A fitted model's guesses for possibly hypothetical materials (not simulated directly).

compound & functional & remark & Young's modulus [GPa] \\
\hline
Zr0.91La0.05Si0.04O1.975 glass & ML-r2SCAN+rVV10 & a learned potential made the glass & 134 \\